Estimated by a model fitted to DFT

As₂S₃(010) (P2₁/c)/RbBr(110) (Fm3̄m) interface | surrogate r2SCAN+rVV10 | work of separation 0.2 J/m²
NdPt₂(110) (Fd3̄m)/V₂GaC(0001) (P6₃/mmc) interface | surrogate r2SCAN+rVV10 | work of separation 4.1 J/m²
P4/mmm MnPd(110) on P63/mmc Ta2AlC(0001) | surrogate r2SCAN+rVV10 | work of separation 4.3 J/m²
Fe(110) on ZnAl2O4(001) (spinel structure) | surrogate r2SCAN+rVV10 (remark: this method failed a lab check: a work of adhesion's change between two substrates) | work of separation 1.3 J/m²
Im-3m Fe(110) on F-43m CdS(110) | surrogate r2SCAN+rVV10 (remark: this method failed a lab check: work of separation) | work of separation 1.8 J/m²
film of Pt₃Sn(111) on Ru-terminated RuSi(111) (caesium chloride type) | surrogate r2SCAN+rVV10 (remark: this method has passed no lab check, and failed one on pairs that react) | work of separation 3.1 J/m²
Cd(0001) (P6₃/mmc)/Co(100) (Fm3̄m) interface | surrogate r2SCAN+rVV10 | work of separation 2.4 J/m²
LaZn₅(101̄0) (P6/mmm)/Pt₃Te₄(0001) (R3̄m) interface | surrogate r2SCAN+rVV10 | work of separation 1.4 J/m²
Ti₉Se₂(100) (Pbam)/Sr₂TiO₄(110) (I4/mmm) interface | surrogate r2SCAN+rVV10 (remark: this method failed a lab check: work of separation) | work of separation 2 J/m²
InTe(100) (Fm3̄m)/V₅Si₃(110) (I4/mcm) interface | surrogate r2SCAN+rVV10 | work of separation 2.2 J/m²
Ti(101̄0) (P6₃/mmc)/ZrGe(001) (Pnma) interface | surrogate r2SCAN+rVV10 | work of separation 3.2 J/m²
Ti₂C(111) (Fd3̄m)/NdTe(100) (Fm3̄m) interface | surrogate r2SCAN+rVV10 | work of separation 2.2 J/m²
Pnma SnSe(100) on P42/mnm MnO2(100) | surrogate r2SCAN+rVV10 | work of separation 0.7 J/m²
CoPt(001) (P4/mmm)/Nb₄O₅(101) (P4₂/nmc) interface | surrogate r2SCAN+rVV10 | work of separation 2.7 J/m²
TiSe₂(0001) (P3̄m1)/NiAl(110) (Pm3̄m) interface | surrogate r2SCAN+rVV10 | work of separation 0.8 J/m²
Pm-3m HoHg(110) on Cmmm CdUO4(010) | surrogate r2SCAN+rVV10 (remark: this method failed a lab check: work of separation) | work of separation 2.7 J/m²
RuGa₂(001) (Fddd)/RbDyO₂(101̄1) (R3̄m) interface | surrogate r2SCAN+rVV10 | work of separation 0.6 J/m²
TaGe₂(0001) (P6₂22)/CaCO₃(0001) (R3̄c) interface | surrogate r2SCAN+rVV10 (remark: this method failed a lab check: work of separation) | work of separation 0.9 J/m²
Ti₅Te₄(110) (I4/m)/Th(100) (Fm3̄m) interface | surrogate r2SCAN+rVV10 | work of separation 1.7 J/m²
R-3m NaYS2(10-14) on P-3m1 CaMg2Sb2(0001) | surrogate r2SCAN+rVV10 | work of separation 0.8 J/m²
P4/mmm MnIr(112) on P63/mmc Mo2GaC(10-10) | surrogate r2SCAN+rVV10 | work of separation 3 J/m²
Hf₅Al₃N(0001) (P6₃/mcm)/ZrGe(001) (Pnma) interface | surrogate r2SCAN+rVV10 | work of separation 3.2 J/m²
film of Cu₃Au(111) on BeO(101̄0) (wurtzite type) | surrogate r2SCAN+rVV10 (remark: this method failed a lab check: a work of adhesion's change between two substrates) | work of separation 0.6 J/m²
Pm-3m AuZn(110) on I4/mcm Zr2Si(101) | surrogate r2SCAN+rVV10 | work of separation 3.1 J/m²
TaRu(110) (P4/mmm)/Ir(100) (Fm3̄m) interface | surrogate r2SCAN+rVV10 | work of separation 7 J/m²
FeAl₃Si₂(001) (Pbcn)/ZrTe₃(001) (P2₁/m) interface | surrogate r2SCAN+rVV10 | work of separation 1 J/m²
Pnma ZrPtGe(101) on I-42d MgGeP2(110) | surrogate r2SCAN+rVV10 (remark: this method failed a lab check: work of separation) | work of separation 2.2 J/m²
Pm-3m MgAu(110) on R-3c Ga2O3(10-11) | surrogate r2SCAN+rVV10 (remark: this method failed a lab check: work of separation) | work of separation 1.9 J/m²
Ta₃B₂(110) (P4/mbm)/BaMg₂P₂(101̄1) (P3̄m1) interface | surrogate r2SCAN+rVV10 (remark: this method failed a lab check: work of separation) | work of separation 2 J/m²
R-3c Ni3C(01-12) on P-3c1 Mg4Ta2O9(0001) | surrogate r2SCAN+rVV10 (remark: this method failed a lab check: work of separation) | work of separation 1.9 J/m²
DyH₂(111) (Fm3̄m)/Mo₂GaC(0001) (P6₃/mmc) interface | surrogate r2SCAN+rVV10 | work of separation 3 J/m²
film of Ir(001) on Sn-terminated SrSnO₃(010) (orthorhombic perovskite type) | surrogate r2SCAN+rVV10 (remark: this method failed a lab check: a work of adhesion's change between two substrates) | work of separation 2.4 J/m²